Estimates, from a fitted model

Columns: ML-estimated fundamental gap [eV]; ML-estimated relative permittivity
RuMgCsF6: 2.63, 5.8
Ir2AlPb5O11: 1.28, 33
P1.94Ge0.06S2O3: 3.35, 5.1
CNF: 8.54, 2.8
BaBiTe2.99Se0.01 [P212121]: 0.29, 47
Ag3NbTe2.89Se1.11: 1.44, 7.4
MgNa2Ge3O8: 5.01, 7.3
cubic Tl3NbS4 [No. 217]: 2.16, 20
tetragonal La3.95Ce0.05InBiS9 [No. 92]: 1.78, 27
Li2CdSi2Se6: 2.92, 9
Sr3Cu2Br2O4: 1.47, 10
As0.03V0.97MoO5: 1.57, 7.9
Cs2AgDyCl6: 5.04, 9
Mg2CoO6Te: 3.04, 10
Ca0.12Cd1.88BiVO6: 2.77, 15
In2MgTe2Se2: 1.73, 10
orthorhombic Ba2B5Cl0.8N0.2O9 [No. 34]: 5.89, 8.0
LiTa3Bi3.96Ru0.04O12: 3.38, 80
K2In3Cu0.7Ag0.3Se6: 1.61, 10
Ba3Sc2Cu2S2O5 [I4/mmm]: 2.98, 19
La3I7: 1.15, 10
Pb0.88Sr0.12S: 1.04, 120
YLiSeO: 3.76, 14
Cs2SnBr0.78Cl5.22: 4.14, 6.5